# Learned estimates of DFT results (not first-principles results)

crystal & space group & method & static permittivity \\
\hline
Si3HgS2O9F8 & P-3 & ML-r2SCAN+U+rVV10 and HSE06 & 4.99 \\
ZnHg2Sb12Te14S7 & P21/c & ML-r2SCAN and r2SCAN+rVV10 & 82 \\
Rb2Sn2TeO8 & F-43m & ML-r²SCAN & 8.7 \\
ZnCrO4 & I-4 & ML-r2SCAN+U and HSE06 & 4.79 \\
TlLiCo2F8 & Cmmm & ML-r2SCAN+U and HSE06 & 7.5 \\
BaSrIn2Ag2Te6 & P312 & ML-r2SCAN and r2SCAN+rVV10 & 12.6 \\
BaMgSnF6 & P3 & ML-r2SCAN+U and HSE06 & 21.1 \\
NaMg2Si7N11 & Cc & ML-r²SCAN & 9.9 \\
Fe2(SeO4)3 & P21/c & ML-r2SCAN+U and HSE06 & 9.3 \\
Bi2Cu(SeO3)4 & P21/c & ML-r2SCAN+U and HSE06 & 15.3 \\
Ge2Te3 & R-3 & ML-r²SCAN & 13.6 \\
Sr5Bi2O10 & Cc & ML-r²SCAN & 14.9 \\
Cu2VO3(PO4) & Cm & ML-r2SCAN and HSE06 & 10.3 \\
V3BiO6 & R3 & ML-r2SCAN+U, with HSE06's ε∞ & 27.9 \\
Ge2GaAs3 & C2/m & ML-r2SCAN and r2SCAN+rVV10 & 12.6 \\
Rb3MnO3 & P21/c & ML-r2SCAN and HSE06 & 9.3 \\
PdP3O9 & Cc & ML-r2SCAN+U and HSE06 & 6.04 \\
Ba2(Se2O5)(SeO3) & P-1 & ML-r²SCAN & 9.1 \\
MgCoO3 & P-1 & ML-r2SCAN+U and HSE06 & 11.8 \\
BaCo(PO4)2 & R-3 & ML-r2SCAN+U and HSE06 & 11.1 \\
Mg2CdIn2Ga4S12 & P3m1 & ML-r²SCAN & 10.3 \\
Cd4B6O13 & I-43m & ML-r²SCAN & 8.2 \\
MgSnHgGeTe3 & C2/m & ML-r2SCAN and r2SCAN+rVV10 & 67 \\
Mn2HfWO8 & Cmmm & ML-r2SCAN+U and HSE06 & 27.2 \\
AgZn2InS4 & I-42m & ML-r²SCAN & 9.0 \\
TmCu4Al7O16 & P2/m & ML-r2SCAN+U and HSE06 & 12.9 \\
HoNi2(PO4)2 & P-1 & ML-r2SCAN+U and HSE06 & 9.0 \\
Sr3ZnI8 & Pnna & ML-r2SCANh & 7.2 \\
Mg3Se2S & Cc & ML-r2SCAN and r2SCAN+rVV10 & 6.51 \\
BiSbSe3 & P42/nnm & ML-r2SCAN and r2SCAN+rVV10 & 127 \\
LaTh2CuAs4 & I-42d & ML-r²SCAN & 36.1 \\
Na2CrF6 & P21/c & ML-r2SCAN+U and HSE06 & 5.63 \\